Ra₂Bi₂O₇ (#74), O self-interstitial (Oᵢ) | ML-hybrid DFT (HSE06) (remark: further charges may be stable) | (0/+) charge transition level above the VBM: 1.0 eV
Mg3Sb2 (P-3m1), interstitial Ag | ML-r2SCAN+rVV10 with HSE06 band edges (remark: further charges may be stable) | (0/+) charge transition level above the VBM: 0.6 eV
NaErO₂ (#15), Mg at the Na position (MgNa) | ML-r2SCAN with HSE06 band edges (remark: further charges may be stable; 4f levels left out) | (0/+) charge transition level above the VBM: 5.6 eV
Si₃N₄ (#159), P at the N position (PN) | ML-DD-RSH-CAM (remark: further charges may be stable) | (0/+) charge transition level above the VBM: 1.6 eV